| crystal | method | remark | result |
|---|---|---|---|
| a-Hf0.88La0.07Si0.05O1.96 | ML-r2SCAN+rVV10 | a learned potential made the glass | Young's modulus (Y) 139 GPa |
| Na(110) bonded to Sr-terminated orthorhombic perovskite-type SrZrO3(101) | ML-r2SCAN+rVV10 with HSE06 band edges | - | n-SBH 1.32 eV |
| amorphous SiO2/HfO2 stack with an oxide layer whose cations are 50% dysprosium and 50% tellurium | ML-DFT-r2SCAN | a learned potential made the glass; this method failed a lab check; the HfO2 is largely crystalline | ΔV_th -0.483 V |
| Pca21 HfO2(100) on P3221 GeO2(10-11), fit 2 | ML-r2SCAN+rVV10 | this method failed a lab check | work of separation 2.34 J/m2 |